Output of a DFT surrogate (not calculations):

Calculations on Ag₄SiS₄ (C2) with ML-r2SCAN+SOC yield a conduction-band spin-splitting constant α of 0.0693 eV Å.
Calculations on ordered Cs₀.₅K₀.₅PF₄ (Immm) with ML-r2SCAN+SOC yield a conduction-band spin-splitting constant α of 0.0000 eV Å.
Calculations on Mo₅AlCa₃NaO₂₀ (P1̄) with ML-r2SCAN+SOC yield a conduction-band spin-splitting constant α of 0.0000 eV Å.
Calculations on V₁₆Ti₇SiO₅₆ (R3̄) with ML-r2SCAN+SOC yield a conduction-band spin-splitting constant α of 0.0000 eV Å.
With ML-r2SCAN+SOC, we obtain for C₆H₁₅AgF₆N₃S (P1̄) a conduction-band spin-splitting constant α of 0.0000 eV Å.
Calculations on AgCs₄Br₃ (Cmmm) with ML-r2SCAN+SOC yield a conduction-band spin-splitting constant α of 0.0000 eV Å.
With ML-r2SCAN+SOC, we obtain for Mg₁₁Sr₆F₃₄ (P1̄) a conduction-band spin-splitting constant α of 0.0000 eV Å.
With ML-r2SCAN+SOC, we obtain for HgFr₂F₄ (Pc) a conduction-band spin-splitting constant α of 0.0802 eV Å.
With ML-r2SCAN+SOC, we obtain for Ti₁₅Pb₁₆GeO₄₈ (I4/mmm) a conduction-band spin-splitting constant α of 0.0000 eV Å.
Calculations on NaKS₃ (Cmc2₁) with ML-r2SCAN+SOC yield a conduction-band spin-splitting constant α of 0.0677 eV Å.
Calculations on RaGeO₃ (P1̄) with ML-r2SCAN+SOC yield a conduction-band spin-splitting constant α of 0.0000 eV Å.
With ML-r2SCAN+SOC, we obtain for K2Pt(OH)6 (P-3) a conduction-band spin-splitting constant α of 0.0000 eV Å.